Calculated results with some random noise added

## GaP (space group F-43m), La migration by the vacancy mechanism, zinc-blende, on Ga's site, paired with a vacancy of Ga, charge -3
approximate DFT-r2SCAN results
remark: The r2SCAN search in 216 sites also met a path whose top is at only about 2.2 eV
migration energy (E_m) for three-dimensional transport: 3.12 eV

## rutile germanium dioxide, interstitial Sb (Sb_i) diffusion, 5+ charge state
approximate DFT-HSE06 results
[0 1 0] migration barrier: 2.67 eV